ScIn3/CdSe (000-1) Schottky contact by ML-r2SCAN with HSE06 band edges (remark: this method failed a lab check) -> electron barrier -0.18 eV